Estimated by a model fitted to DFT

* film of hexagonal Ta2GaC(0001) on hexagonal ScTe(10-10): ML-r²SCAN+rVV10 work of separation 1.6 J/m2
* film of cubic SnF3(100) on cubic InAs(100): ML-r²SCAN+rVV10 work of separation 0.6 J/m2
* Pm-3m TiIr3(111) on Im-3m Ta(111): ML-r²SCAN+rVV10 work of separation 5 J/m2
* film of hexagonal AlB2(10-12) on CsCl-type PrMg(100): ML-r²SCAN+rVV10 work of separation 3.2 J/m2
* interface between Zr(0001) and quartz-structured SiO2(0001): ML-r²SCAN+rVV10 (remark: this method failed a lab check: a work of adhesion's change between two substrates) work of separation 0.5 J/m2
* film of tetragonal WSi2(101) on tetragonal PdHg(110): ML-r²SCAN+rVV10 work of separation 2.6 J/m2
* film of tetragonal Nb4O5(100) on orthorhombic Ag2SiO3(010): ML-r²SCAN+rVV10 (remark: this method failed a lab check: work of separation) work of separation 2.4 J/m2
* film of C49 HfGe2(010) on palmierite-type Sr3V2O8(01-12): ML-r²SCAN+rVV10 (remark: this method failed a lab check: work of separation) work of separation 1.1 J/m2
* film of tetragonal Zr3Si(100) on cubic CoAl(100): ML-r²SCAN+rVV10 work of separation 5.2 J/m2
* film of cubic YZn(100) on orthorhombic Y3GaO6(110): ML-r²SCAN+rVV10 (remark: this method failed a lab check: work of separation) work of separation 1.5 J/m2
* film of hexagonal Ti(10-11) on orthorhombic BiInO3(100): ML-r²SCAN+rVV10 (remark: this method failed a lab check: work of separation) work of separation 5.1 J/m2
* Fm-3m Pt(100) on Pm-3m YbIn(110): ML-r²SCAN+rVV10 work of separation 4.3 J/m2